* Mg2Al2Se4S [P21/m], S vacancy: ML-r²SCAN+rVV10 with HSE06 band edges (remark: further charges may be stable) acceptor ionization energy (0/−) 2.50 eV
* lanthanum beryllate (La₂Be₂O₅) [C2/c, monoclinic]: ML-r²SCAN (remark: without LO-TO splitting) highest-frequency Γ mode without LO–TO splitting 836 cm⁻¹
* Ca₂La₃Hf₂ [C2/m, monoclinic]: ML-r²SCAN unscreened plasma frequency 2.01 eV
* Li₂Cu₂O₃(100) surface [P1̄, triclinic], from the bulk band edges: ML-HSE06 ionization potential 5.24 eV
* As₂NiCl₄ bilayer: ML-r²SCAN+rVV10 (remark: this method failed a lab check) work of adhesion 0.214 J m-2
* Zr12Zn2PtRh [R-3]: ML-PBEsol+U (remark: without LO-TO splitting) highest-frequency Γ mode without LO–TO splitting 220 cm⁻¹
* amorphous Pb63Y26P11 oxide: ML-r²SCAN+rVV10 (remark: a learned potential made the glass) energy of formation ΔEf -2.20 eV per atom
* TmN (100)/CsF (110) heterostructure: ML-r²SCAN+rVV10 with HSE06 band edges (remark: 4f levels left out) valence band offset of the film with respect to the substrate 5.18 eV
* Si₃H₁₆F₇N [P6₃, hexagonal]: ML-r²SCAN+rVV10 electron effective mass 1.24 m_0
* Pd₆Au₂Ga [P4₂/mnm, tetragonal]: ML-r²SCAN unscreened plasma frequency 4.44 eV
* monolayer PdS2 on Co(0001): ML-r²SCAN+rVV10 with HSE06 band edges (remark: this method failed a lab check) Schottky barrier to the conduction band 0.76 eV
* amorphous Si₂₃.₆Y₈.₆Al₅.₃O₅₁.₂N₁₁.₂: ML-r²SCAN with HSE06's shift (remark: a learned potential made the glass; this method failed a lab check) predicted E_Tauc 5.39 eV
* VFeRh₂₂O₃₆(101̄3) surface [P3̄m1, trigonal]: ML-r²SCAN ionization potential 4.93 eV
* C₁₀H₆Au₄Cl₂InN₂ [C2/c, monoclinic]: ML-r²SCAN+rVV10 hole effective mass 1.78 m_0
* sodium zinc phosphate (NaZnPO₄) [P2₁/c, monoclinic]: ML-HSE06 predicted band gap Eg 5.92 eV
* AlWO5 [Pmm2]: ML-r²SCAN, quasi-harmonic to first order average linear CTE at 300 K (r2SCAN) 5.1 ppm/K